Estimates, from a fitted model

# ML-estimated band-gap energy [eV]; ML-estimated bulk modulus [GPa]; ML-estimated Young modulus [GPa]; ML-estimated modulus of rigidity [GPa]; ML-estimated formation enthalpy per atom [eV/at.]
AgAlGeS4, 3.1 42 53 20.2 -0.73
Ba$_2$GdBiTe$_5$, 1.0 33 46.0 18.7 -1.39
Li$_4$GeSe$_4$, 2.6 29 37.6 14.8 -1.08
Ti4CoO8, 1.3 180 207 76 -2.99
Li$_{0.75}$Na$_{1.25}$ZnS$_2$, 3.5 42 57 22.8 -1.26
Ba2Ta2ZnO8, 4.2 120 154 59 -3.08
Nd$_{0.57}$Gd$_{0.43}$VO$_4$, 3.5 120 116 44.1 -3.15
Nd2WO5, 1.0 150 168 64 -3.18
Sr$_{0.2}$Ga$_{0.8}$Sb$_{0.83}$Te$_{0.17}$, 0.54 49 65 26.0 -0.46
Rb$_5$Mg$_2$Br$_5$Cl$_4$, 6.4 19 23.9 9.5 -2.14
AlCd$_2$AgS$_4$, 2.6 63 53 19.0 -0.82
Rb3Sb11, 0.67 17 23.8 9.3 -0.22
CuC$_2$S$_4$, 1.7 16 20.0 7.7 0.09
Nb$_{0.97}$Ta$_{0.03}$O$_{0.89}$I, 0.9 42 70 27.4 -1.67
Ba$_{0.5}$Pb$_{0.5}$O, 2.8 54 64 24.4 -2.02
KHo$_{0.98}$Lu$_{0.02}$S$_2$, 3.9 48 75 30.5 -2.17
RbHg$_4$Ga$_5$Se$_{12}$, 1.8 33 43.8 17.0 -0.62
B$_5$Sb$_4$Se, 1.6 110 197 86 0.03
Na$_{0.8}$Li$_{0.2}$InTe$_2$O$_6$, 4.1 48 65 25.9 -1.50
BaPrCuO$_3$, 2.8 90 87 32.8 -2.68
Sn$_{0.7636}$Si$_{0.0664}$V$_{0.155}$S$_2$, 1.8 28 41.7 16.5 -0.56